* GaPd2Ca (#139), (1 0 0) surface plane: ML-DFT-PBEsol electron work function 3.29 eV
* amorphous Fe41La38Hf21 oxide: ML-r2SCAN+rVV10 (remark: a learned potential made the glass) density 6.64 g/cm³